Approximate values from a learned model for real and hypothetical materials (not first-principles results):

Nb5Re3 [Im-3m] was studied in ML-DFT-r2SCAN, where its interband ε<sub>2</sub> at 1 eV equals 37.2.
Ca<sub>2</sub>Co<sub>2</sub>BiRh [Cmm2, orthorhombic] was studied in ML-r2SCAN+rVV10, where its interband ε<sub>2</sub> at 1 eV equals 23.9.